Machine-learning estimates, not calculations

Arsenic substituting for oxygen paired with an extra, interstitial hydrogen atom in rock-salt MgO was studied in ML-estimated HSE06 (remark: shallow levels aren't counted), where its +1/0 transition level relative to the CBM (downward) equals 4.59 eV. Within surrogate HSE06, Lu on the Al site next to Zn at an Al site in wurtzite AlN (P63mc) is found to have a binding energy (positive if they attract) (Lu_Al(0) + Zn_Al(0) → Lu_Al–Zn_Al(0)) of 0.14 eV. Within ML-estimated HSE06, one N atom in place of a host O atom immediately neighbouring one Ca atom in place of a host Zr atom in zircon, ZrSiO4 is found to have a neutral complex dissociation energy of 2.72 eV. An In_C substitution next to silicon in place of one carbon atom in diamond (C) was studied in ML-estimated HSE06, where its binding energy at E_F = the conduction band's bottom equals -2.66 eV. Within ML-HSE06, the nearest-neighbour pair of one Li atom in place of a host Mo atom and Mg occupying one Mo site in 2H-MoS2 is found to have a charge-conserving binding energy for Li_Mo(-1) + Mg_Mo(0) → Li_Mo–Mg_Mo(-1) of 1.68 eV. Within ML-predicted HSE06, Si on In's site next to a vacancy of Zn in InGaZnO4 (P2/m) (an ordered alloy) (remark: shallow levels aren't counted) is found to have a CBM-referenced depth of ε(+2/-1) of 2.02 eV. Within ML-HSE06, the P_Zr-Si_Hf pair in Hf0.5Zr0.5O2 in hafnia's polar orthorhombic form, with Hf and Zr in alternate (001) planes is found to have a pair binding energy at total charge -1 of 0.81 eV. The Sc_Ge-Se_O complex in quartz-type GeO2 was studied in ML-estimated HSE06 (remark: shallow levels aren't counted), where its E(+1/0) − E_VBM equals 2.14 eV. Within surrogate HSE06, the As_Hf-Ni_Hf pair in polar orthorhombic HfO2 (remark: shallow levels aren't counted) is found to have a +1/0 level, VBM-referenced of 1.52 eV. Within ML-estimated HSE06, C in place of one O atom next to S at an O site in hexagonal La2O3 (remark: shallow levels aren't counted) is found to have a transition level above valence band (+4/+2) of 2.76 eV. Within estimated HSE06, the nearest-neighbour configuration of an empty Ce lattice site and the La-on-Ce substitution in ceria (CeO2) (Fm-3m) is found to have a binding energy (positive if they attract) (La_Ce(-1) + v_Ce(0) → La_Ce–v_Ce(-1)) of 0.62 eV. Substitutional Y on the Be site complexed with vanadium in an interstitial position in wurtzite beryllium monoxide was studied in ML-estimated HSE06 hybrid DFT, where its E_bind (> 0 is attractive) for E_F = E_v + E_g/2 equals -0.28 eV. A complex of boron replacing an aluminum atom and zinc substituting for aluminum in α-Al2O3 (R-3c) was studied in estimated HSE06, where its E_B (neutral) equals 0.65 eV. An extra, interstitial Li atom beside Mo replacing an In atom in CuAu-I ordered InGaAs2 (an ordered alloy) was studied in ML-estimated HSE06, where its complex binding energy for total charge +1 equals 0.07 eV. C migration by the interstitial mechanism in SiO2 (P3221) (α-quartz, charge -2) was studied in surrogate r2SCAN, where its migration barrier equals 2.07 eV. Lithium at an interstitial site next to vanadium at an interstitial site in zinc blende gallium(III) arsenide (F-43m, No. 216) was studied in estimated HSE (remark: shallow levels aren't counted), where its (0/1+) CTL above the VBM equals 1.22 eV. Within estimated HSE06, the Ge_Sn substitutional defect and one Cu atom in place of a host Sn atom on neighbouring sites in litharge-type SnO is found to have an equilibrium binding energy at the conduction band's bottom of 0.05 eV. Within surrogate HSE06, a nearest-neighbor pair of a Sr atom occupying a W site and an In_W substitution in 2H-WSe2 (remark: shallow levels aren't counted) is found to have a E(0/-1) − E_VBM of 0.39 eV. The nearest-neighbour pair of Br at a site normally held by Si and one Si atom in place of a host C atom in 4H-SiC (P63mc) was studied in ML-estimated HSE06, where its binding energy for all-neutral constituents equals 1.44 eV. Within ML-HSE06, Sn on the Si sublattice paired with the Mg-on-Si substitution at nearest-neighbour distance in diamond cubic Si (Fd-3m) is found to have a binding energy in the neutral charge state of 0.61 eV. Ru_i, q = +4 in zinc-blende ZnS was studied in ML-HSE06, where its migration enthalpy equals 1.56 eV. A N_O substitution beside calcium on the copper site in cuprite Cu2O was studied in surrogate HSE06 (remark: shallow levels aren't counted), where its transition level below conduction band (+1/0) equals 1.87 eV. P interstitial carrying total charge 0 in germanium was studied in estimated HSE06, where its migration barrier equals 0.5 eV. Within estimated HSE06, S on O's site next to interstitial F in c-In2O3 is found to have a defect-pair binding energy for S_O(0) + F_i(-1) → S_O–F_i(-1) of 0.26 eV. N_i in charge state -1 in ZnO (wurtzite) was studied in ML-predicted r2SCAN, where its migration barrier equals 1.59 eV. Cr_N bound to a nearest-neighbour N vacancy in rock-salt TiN was studied in ML-r2SCAN, where its migration energy equals 4.34 eV. C on the F site next to substitutional Ga on the Ca sublattice in fluorite CaF2 was studied in ML-estimated HSE06, where its fixed-charge binding energy for C_F(-2) + Ga_Ca(-1) → C_F–Ga_Ca(-3) equals 0.59 eV. Within ML-estimated HSE06, a F_i interstitial next to a W atom at an interstitial site in bulk 2H-WS2 is found to have a charge-conserving binding energy for F_i(-1) + W_i(0) → F_i–W_i(-1) of 0.3 eV. Substitutional Re on the Ga sublattice next to a Be_i interstitial in hexagonal GaN was studied in estimated HSE06, where its binding energy (Fermi level at the conduction band's bottom) equals 1.98 eV. An interstitial N atom and the Zr_Si substitutional defect on neighbouring sites in SiGe, ordered as zinc blende (the real alloy is random) was studied in estimated HSE06, where its binding energy of the pair in charge state -1 equals 0.47 eV. Ca on Y's site next to interstitial Ni in C-type Y2O3 was studied in ML-HSE06 (remark: shallow levels aren't counted), where its (+1/0) level measured from the valence band maximum equals 2.23 eV. A nearest-neighbor pair of substitutional La on the Sr sublattice and B at a Ti site in tetragonal SrTiO3 was studied in ML-predicted HSE06, where its binding energy for E_F pinned at the host's own trapped hole's level equals 0.02 eV.